A fitted model's guesses for possibly hypothetical materials (not first-principles results):

formula	space group	method	predicted Eg [eV]
Fr2LiMnH6	P-3m1	ML-DFT-HSE06	2.62